Machine-learning estimates, not calculations

{"compound": "BeO", "space_group": "P63mc", "system": "Te_int, q = +2, wurtzite", "method": "ML-estimated r2SCAN", "migration barrier [eV]": 1.96}
{"compound": "TiO2", "system": "F_O with a neighbouring V_O carrying total charge +3, anatase", "method": "surrogate HSE06", "rate-limiting migration barrier [eV]": 1.3}
{"compound": "TaN", "space_group": "P-6m2", "system": "Si_N–V_N pair, WC-type", "method": "ML-estimated r2SCAN", "kinetic barrier to long-range diffusion [eV]": 5.31}
{"compound": "zinc-blende ZnS", "system": "substitutional Si on the Zn sublattice diffusing with a Zn vacancy, q = -2", "method": "ML-r2SCAN", "kinetic barrier to long-range diffusion [eV]": 1.85}